Predictions of a model fitted to DFT (not simulated directly):

With ML-r²SCAN, we obtain for ZnRhAl5 [No. 123] a predicted band gap of 0.00 eV. Calculations on ordered Sb1.6As2.4RuAu [No. 38] with ML-r²SCAN yield a predicted band gap of 0.00 eV.